ML estimates for real and hypothetical materials (not first-principles results):

Task: estimate the ML-r²SCAN result for Ba1 Ce1 O8 V2 (I4̄m2).
Answer: distance to the next conduction band 0.03 eV

Q: What does ML-r2SCAN+rVV10 give for B7 Cl1 H10 N1 (Pca2₁)?
A: The distance to the next conduction band is 0.01 eV.

Q: What does ML-r2SCAN+rVV10 give for Ag1 Ca1 Se3 Y1 (C2/m)?
A: The distance to the next conduction band is 0.64 eV.

Q: What does ML-r2SCAN+rVV10 give for Mg1 P1 Sn1 (C2)?
A: The distance to the next conduction band is 0.58 eV.

Q: What does ML-r²SCAN give for F8 Ta1 Tl1 Zn1 (Pmn2₁)?
A: The distance to the next conduction band is 0.01 eV.

Task: estimate the ML-r2SCAN+rVV10 result for MnCaPb2Cl8 (P2/m).
Answer: distance to the next conduction band 0.35 eV

Q: What does ML-r2SCAN+rVV10 give for Br1 N1 Zr1 (R3̄m)?
A: The distance to the next conduction band is 1.60 eV.

Task: estimate the ML-r2SCAN+rVV10 result for Bi2 O5 Te1 (Cmce).
Answer: distance to the next conduction band 0.25 eV

Task: estimate the ML-r2SCAN+rVV10 result for Hg3Mo2Se3S5 (P-1).
Answer: distance to the next conduction band 0.17 eV

Q: What does ML-r2SCAN+rVV10 give for CsCuThSe3 (Cmcm)?
A: The distance to the next conduction band is 0.15 eV.

Q: What does ML-r2SCAN+rVV10 give for Ag2 As1 Au1 Se4 (P2₁)?
A: The distance to the next conduction band is 0.36 eV.

Task: estimate the ML-r²SCAN result for Cl1 H1 Li2 O1 (P2₁/m).
Answer: distance to the next conduction band 1.60 eV